Surrogate-model predictions:

| Compound | Symmetry | Method | Result |
|---|---|---|---|
| Ca4Mg2Al8As9P3Ir4 | No. 115 | ML-r2SCAN meta-GGA | plasma frequency 2.91 eV |
| Zr3PtO | No. 140 | ML-r2SCAN meta-GGA | plasma frequency 2.95 eV |
| CuNi3Pd2Te8 | No. 8 | ML-r2SCAN meta-GGA | plasma frequency 3.53 eV |
| PtTiAl3 | No. 164 | ML-r2SCAN meta-GGA | unscreened plasma frequency ωp from the r²SCAN functional 3.10 eV |
| BaLa15Zn4InCo4 | Pmmn | ML-r2SCAN meta-GGA | plasma frequency 1.69 eV |
| SrV | No. 182 | ML-r2SCAN meta-GGA | plasma frequency 2.05 eV |
| Ir5Al6 | No. 71 | ML-r²SCAN, from the Fermi surface | average plasma frequency 4.31 eV |
| Sr5MoPdAu3 | No. 62 | ML-r2SCAN meta-GGA | plasma frequency 1.99 eV |
| Mg3Zn6In16Pd3 | Cm | ML-r2SCAN meta-GGA | plasma frequency 4.94 eV |
| Ga3Ag2Al8 | No. 65 | ML-r2SCAN meta-GGA | plasma frequency 6.10 eV |
| Rh3Cu3Ca | No. 166 | ML-r2SCAN meta-GGA | plasma frequency 3.47 eV |
| Y2IrAg | No. 123 | ML-r2SCAN meta-GGA | plasma frequency 5.20 eV |
| HfNbC2 | No. 166 | ML-r2SCAN meta-GGA | unscreened plasma frequency ωp from the r²SCAN functional 5.88 eV |
| Mn6Ga9Co18Ir | No. 71 | ML-r2SCAN meta-GGA | plasma frequency 3.13 eV |
| La2PtSn4 | No. 38 | ML-r2SCAN meta-GGA | plasma frequency 3.47 eV |
| KGeBi | No. 71 | ML-r²SCAN+rVV10 | plasma frequency 2.76 eV |